Ti₂Cr₃InTe₃O₁₈ (space group P1̄, no. 2) was studied in ML-r2SCAN+U, where its vibrational free energy (600 K) equals -25 meV/atom.
Hg2Te3Mo2PbO15 (space group P3121) was studied in ML-r2SCAN+rVV10 shifted to the HSE06 gap, where its birefringence at 589 nm equals 0.139.
Within ML-r2SCAN, TaNbV₆P₄C₄ (space group Pca2₁, no. 29) is found to have a lowest plasma frequency of 2.29 eV.
Within ML-r2SCAN, Ba₂Nb₃In₄Al (space group P1̄, no. 2) is found to have an interband ε2 (1 eV) of 29.6.